## junction between ZnCdSe (Zn fraction 0.375) and GaAsSb (Sb fraction 0.5) (substrate: InP(001))
ML-HSE06+SOC results
remark: this method failed a lab check
hole barrier from the first layer into the second: -1.2 eV

## Al0.125Ga0.875P/GaAs on AlP(001)
ML-HSE06+SOC results
remark: this method failed a lab check
hole barrier from the first layer into the second: -0.8 eV